{"formula": "AlₓGa₁₋ₓN (x = 0.1875)–In₀.₁₈₇₅Al₀.₅₆₂₅Ga₀.₂₅N heterointerface, pseudomorphic on Al₀.₁₈₇₅Ga₀.₈₁₂₅N(0001)", "xc": "ML-HSE06 with spin–orbit coupling", "remark": "this method failed a lab check", "valence-band offset (Al₀.₁₈₇₅Ga₀.₈₁₂₅N minus In₀.₁₈₇₅Al₀.₅₆₂₅Ga₀.₂₅N) [eV]": 0.02}
{"formula": "Al₀.₆₂₅Ga₀.₃₇₅As₀.₂₅Sb₀.₇₅–InₓAl₁₋ₓAs (x = 0.25) heterointerface, pseudomorphic on GaAs₀.₈₁₂₅P₀.₁₈₇₅(001)", "xc": "ML-HSE06 with spin–orbit coupling", "remark": "this method failed a lab check", "valence-band offset (Al₀.₆₂₅Ga₀.₃₇₅As₀.₂₅Sb₀.₇₅ minus In₀.₂₅Al₀.₇₅As) [eV]": 1.03}
{"formula": "Si₁₋ₓGeₓ (x = 0.96875)–AlₓGa₁₋ₓAs (x = 0.8125) heterointerface, pseudomorphic on Si₀.₂₅Ge₀.₇₅(110)", "xc": "ML-HSE06 with spin–orbit coupling", "remark": "this method failed a lab check", "valence-band offset (Si₀.₀₃₁₂₅Ge₀.₉₆₈₇₅ minus Al₀.₈₁₂₅Ga₀.₁₈₇₅As) [eV]": 1.12}
{"formula": "In0.75Ga0.25As0.5625P0.4375/AlP on In0.375Al0.625As(001)", "xc": "ML-HSE06 with spin–orbit coupling", "remark": "this method failed a lab check", "valence-band offset (In₀.₇₅Ga₀.₂₅As₀.₅₆₂₅P₀.₄₃₇₅ minus AlP) [eV]": 0.55}
{"formula": "In0.1875Al0.125Ga0.6875As/AlAs0.5P0.5 on AlAs(110)", "xc": "ML-HSE06 with spin–orbit coupling", "remark": "this method failed a lab check", "valence-band offset (In₀.₁₈₇₅Al₀.₁₂₅Ga₀.₆₈₇₅As minus AlAs₀.₅P₀.₅) [eV]": 0.75}
{"formula": "Si₁₋ₓSnₓ (x = 0.0625)–Si₁₋ₓGeₓ (x = 0.5) heterointerface, pseudomorphic on GaAs(110)", "xc": "ML-HSE06 with spin–orbit coupling", "remark": "this method failed a lab check", "valence-band offset (Si₀.₉₃₇₅Sn₀.₀₆₂₅ minus Si₀.₅Ge₀.₅) [eV]": -0.17}
{"formula": "AlAs0.125Sb0.875/AlAs0.3125Sb0.6875 on GaSb(001)", "xc": "ML-HSE06 with spin–orbit coupling", "remark": "this method failed a lab check", "valence-band offset (AlAs₀.₁₂₅Sb₀.₈₇₅ minus AlAs₀.₃₁₂₅Sb₀.₆₈₇₅) [eV]": 0.04}
{"formula": "ZnSe–InₓGa₁₋ₓAs (x = 0.3125) heterointerface, pseudomorphic on GaSb(001)", "xc": "ML-HSE06 with spin–orbit coupling", "remark": "this method failed a lab check", "valence-band offset (ZnSe minus In₀.₃₁₂₅Ga₀.₆₈₇₅As) [eV]": -0.75}
{"formula": "InₓGa₁₋ₓP (x = 0.3125)–InₓGa₁₋ₓAs (x = 0.0625) heterointerface, pseudomorphic on GaAs(110)", "xc": "ML-HSE06 with spin–orbit coupling", "remark": "this method failed a lab check", "valence-band offset (In₀.₃₁₂₅Ga₀.₆₈₇₅P minus In₀.₀₆₂₅Ga₀.₉₃₇₅As) [eV]": -0.45}
{"formula": "InₓGa₁₋ₓAs (x = 0.8125)–In₀.₆₈₇₅Al₀.₁₈₇₅Ga₀.₁₂₅As₀.₈₁₂₅Sb₀.₁₈₇₅ heterointerface, pseudomorphic on In₀.₆₂₅Al₀.₃₇₅As(001)", "xc": "ML-HSE06 with spin–orbit coupling", "remark": "this method failed a lab check", "valence-band offset (In₀.₈₁₂₅Ga₀.₁₈₇₅As minus In₀.₆₈₇₅Al₀.₁₈₇₅Ga₀.₁₂₅As₀.₈₁₂₅Sb₀.₁₈₇₅) [eV]": -0.13}
{"formula": "GaAs₁₋ₓPₓ (x = 0.5625)–In₀.₃₇₅Ga₀.₆₂₅As₀.₃₁₂₅P₀.₆₈₇₅ heterointerface, pseudomorphic on GaP(001)", "xc": "ML-HSE06 with spin–orbit coupling", "remark": "this method failed a lab check", "valence-band offset (GaAs₀.₄₃₇₅P₀.₅₆₂₅ minus In₀.₃₇₅Ga₀.₆₂₅As₀.₃₁₂₅P₀.₆₈₇₅) [eV]": -0.10}
{"formula": "AlSb/CdS on AlP0.3125Sb0.6875(110)", "xc": "ML-HSE06 with spin–orbit coupling", "remark": "this method failed a lab check", "valence-band offset (AlSb minus CdS) [eV]": 1.87}
{"formula": "AlₓGa₁₋ₓN (x = 0.0625)–InₓAl₁₋ₓN (x = 0.3125) heterointerface, pseudomorphic on In₀.₃₇₅Al₀.₆₂₅N(0001)", "xc": "ML-HSE06 with spin–orbit coupling", "remark": "this method failed a lab check", "valence-band offset (Al₀.₀₆₂₅Ga₀.₉₃₇₅N minus In₀.₃₁₂₅Al₀.₆₈₇₅N) [eV]": 0.17}
{"formula": "Si0.34375Ge0.65625/Si0.25Ge0.75 on Ge(001)", "xc": "ML-HSE06 with spin–orbit coupling", "remark": "this method failed a lab check", "valence-band offset (Si₀.₃₄₃₇₅Ge₀.₆₅₆₂₅ minus Si₀.₂₅Ge₀.₇₅) [eV]": -0.05}
{"formula": "HgₓZn₁₋ₓS (x = 0.3125)–ZnSe heterointerface, pseudomorphic on Si(001)", "xc": "ML-HSE06 with spin–orbit coupling", "remark": "this method failed a lab check", "valence-band offset (Hg₀.₃₁₂₅Zn₀.₆₈₇₅S minus ZnSe) [eV]": -0.42}
{"formula": "InₓGa₁₋ₓP (x = 0.9375)–Al₀.₀₆₂₅Ga₀.₉₃₇₅As₀.₃₁₂₅Sb₀.₆₈₇₅ heterointerface, pseudomorphic on AlSb(001)", "xc": "ML-HSE06 with spin–orbit coupling", "remark": "this method failed a lab check", "valence-band offset (In₀.₉₃₇₅Ga₀.₀₆₂₅P minus Al₀.₀₆₂₅Ga₀.₉₃₇₅As₀.₃₁₂₅Sb₀.₆₈₇₅) [eV]": -0.67}
{"formula": "InₓGa₁₋ₓAs (x = 0.5625)–In₀.₃₁₂₅Al₀.₁₂₅Ga₀.₅₆₂₅As heterointerface, pseudomorphic on In₀.₃₇₅Ga₀.₆₂₅As(001)", "xc": "ML-HSE06 with spin–orbit coupling", "remark": "this method failed a lab check", "valence-band offset (In₀.₅₆₂₅Ga₀.₄₃₇₅As minus In₀.₃₁₂₅Al₀.₁₂₅Ga₀.₅₆₂₅As) [eV]": 0.11}
{"formula": "AlₓGa₁₋ₓP (x = 0.25)–AlₓGa₁₋ₓP (x = 0.3125) heterointerface, pseudomorphic on GaP(001)", "xc": "ML-HSE06 with spin–orbit coupling", "remark": "this method failed a lab check", "valence-band offset (Al₀.₂₅Ga₀.₇₅P minus Al₀.₃₁₂₅Ga₀.₆₈₇₅P) [eV]": 0.03}
{"formula": "ZnₓCd₁₋ₓSe (x = 0.3125)–In₀.₃₇₅Al₀.₆₂₅As₀.₇₅P₀.₂₅ heterointerface, pseudomorphic on InP(001)", "xc": "ML-HSE06 with spin–orbit coupling", "remark": "this method failed a lab check", "valence-band offset (Zn₀.₃₁₂₅Cd₀.₆₈₇₅Se minus In₀.₃₇₅Al₀.₆₂₅As₀.₇₅P₀.₂₅) [eV]": -0.51}
{"formula": "Si₁₋ₓGeₓ (x = 0.75)–Si₁₋ₓGeₓ (x = 0.71875) heterointerface, pseudomorphic on Ge(001)", "xc": "ML-HSE06 with spin–orbit coupling", "remark": "this method failed a lab check", "valence-band offset (Si₀.₂₅Ge₀.₇₅ minus Si₀.₂₈₁₂₅Ge₀.₇₁₈₇₅) [eV]": 0.02}
{"formula": "Al0.5625Ga0.4375N/In0.1875Al0.6875Ga0.125N on GaN(0001)", "xc": "ML-HSE06 with spin–orbit coupling", "remark": "this method failed a lab check", "valence-band offset (Al₀.₅₆₂₅Ga₀.₄₃₇₅N minus In₀.₁₈₇₅Al₀.₆₈₇₅Ga₀.₁₂₅N) [eV]": -0.09}
{"formula": "In₀.₁₈₇₅Al₀.₁₂₅Ga₀.₆₈₇₅As₀.₅P₀.₅–Si₁₋ₓGeₓ (x = 0.03125) heterointerface, pseudomorphic on Ge(110)", "xc": "ML-HSE06 with spin–orbit coupling", "remark": "this method failed a lab check", "valence-band offset (In₀.₁₈₇₅Al₀.₁₂₅Ga₀.₆₈₇₅As₀.₅P₀.₅ minus Si₀.₉₆₈₇₅Ge₀.₀₃₁₂₅) [eV]": -0.19}
{"formula": "Si0.25Ge0.75/Si0.4375Ge0.5625 on In0.375Ga0.625P(001)", "xc": "ML-HSE06 with spin–orbit coupling", "remark": "this method failed a lab check", "valence-band offset (Si₀.₂₅Ge₀.₇₅ minus Si₀.₄₃₇₅Ge₀.₅₆₂₅) [eV]": 0.15}
{"formula": "InAs–GaAs₁₋ₓSbₓ (x = 0.875) heterointerface, pseudomorphic on InP(110)", "xc": "ML-HSE06 with spin–orbit coupling", "remark": "this method failed a lab check", "valence-band offset (InAs minus GaAs₀.₁₂₅Sb₀.₈₇₅) [eV]": -0.58}
{"formula": "AlAs/AlAs0.875P0.125 on In0.3125Ga0.6875As(001)", "xc": "ML-HSE06 with spin–orbit coupling", "remark": "this method failed a lab check", "valence-band offset (AlAs minus AlAs₀.₈₇₅P₀.₁₂₅) [eV]": 0.02}
{"formula": "AlP₁₋ₓSbₓ (x = 0.75)–In₀.₄₃₇₅Al₀.₅₆₂₅As₀.₅Sb₀.₅ heterointerface, pseudomorphic on GaAs(001)", "xc": "ML-HSE06 with spin–orbit coupling", "remark": "this method failed a lab check", "valence-band offset (AlP₀.₂₅Sb₀.₇₅ minus In₀.₄₃₇₅Al₀.₅₆₂₅As₀.₅Sb₀.₅) [eV]": -0.10}
{"formula": "InₓGa₁₋ₓAs (x = 0.6875)–Al₀.₇₅Ga₀.₂₅As₀.₃₁₂₅Sb₀.₆₈₇₅ heterointerface, pseudomorphic on In₀.₃₇₅Al₀.₆₂₅As(001)", "xc": "ML-HSE06 with spin–orbit coupling", "remark": "this method failed a lab check", "valence-band offset (In₀.₆₈₇₅Ga₀.₃₁₂₅As minus Al₀.₇₅Ga₀.₂₅As₀.₃₁₂₅Sb₀.₆₈₇₅) [eV]": -0.27}
{"formula": "ZnO/In0.1875Al0.8125N on AlN(0001)", "xc": "ML-HSE06 with spin–orbit coupling", "remark": "this method failed a lab check", "valence-band offset (ZnO minus In₀.₁₈₇₅Al₀.₈₁₂₅N) [eV]": 0.42}
{"formula": "In₀.₃₇₅Ga₀.₆₂₅As₀.₅Sb₀.₅–InAs₁₋ₓSbₓ (x = 0.1875) heterointerface, pseudomorphic on InAs₀.₉₃₇₅Sb₀.₀₆₂₅(001)", "xc": "ML-HSE06 with spin–orbit coupling", "remark": "this method failed a lab check", "valence-band offset (In₀.₃₇₅Ga₀.₆₂₅As₀.₅Sb₀.₅ minus InAs₀.₈₁₂₅Sb₀.₁₈₇₅) [eV]": 0.18}
{"formula": "InAs–AlₓGa₁₋ₓAs (x = 0.3125) heterointerface, pseudomorphic on GaAs(001)", "xc": "ML-HSE06 with spin–orbit coupling", "remark": "this method failed a lab check", "valence-band offset (InAs minus Al₀.₃₁₂₅Ga₀.₆₈₇₅As) [eV]": 0.52}
{"formula": "In₀.₁₂₅Ga₀.₈₇₅As₀.₀₆₂₅Sb₀.₉₃₇₅–In₀.₈₁₂₅Al₀.₁₈₇₅As₀.₇₅Sb₀.₂₅ heterointerface, pseudomorphic on GaSb(110)", "xc": "ML-HSE06 with spin–orbit coupling", "remark": "this method failed a lab check", "valence-band offset (In₀.₁₂₅Ga₀.₈₇₅As₀.₀₆₂₅Sb₀.₉₃₇₅ minus In₀.₈₁₂₅Al₀.₁₈₇₅As₀.₇₅Sb₀.₂₅) [eV]": 0.47}
{"formula": "In₀.₇₅Al₀.₁₈₇₅Ga₀.₀₆₂₅As–MgSe₁₋ₓTeₓ (x = 0.375) heterointerface, pseudomorphic on InAs(110)", "xc": "ML-HSE06 with spin–orbit coupling", "remark": "this method failed a lab check", "valence-band offset (In₀.₇₅Al₀.₁₈₇₅Ga₀.₀₆₂₅As minus MgSe₀.₆₂₅Te₀.₃₇₅) [eV]": 1.09}